Estimated by a model fitted to DFT

We ran ML-HSE06 on the Cd_Ga-O_As complex in zinc-blende GaAs (F-43m) and found that its binding energy (attraction positive) for Cd_Ga(-1) + O_As(+1) → Cd_Ga–O_As(0) is 1.02 eV.

We ran estimated HSE06 on C on Hf's site next to interstitial Cu in monoclinic HfO2 and found that its neutral binding energy is 2.96 eV.

When Cl in place of one O atom next to an extra, interstitial O atom in wurtzite BeO (P63mc) is calculated with ML-predicted HSE06, the defect-pair binding energy for Cl_O(+1) + O_i(0) → Cl_O–O_i(+1) is 0.65 eV.

We ran ML-estimated HSE06 on the C_Te-Ga_Cd pair in zinc-blende CdTe (F-43m) and found that its binding energy associated with C_Te(0) + Ga_Cd(+1) → C_Te–Ga_Cd(+1) is 0.2 eV.